NbRh3(100) (Pm-3m)/SiSe2(010) (Ibam) stack; ML-r²SCAN+rVV10 (remark: this method failed a lab check); work of separation: 2.24 J/m²
Pa-3 MgSe2(100) on P42/mnm MgH2(110); ML-r²SCAN+rVV10 (remark: this method failed a lab check); work of separation: 0.78 J/m²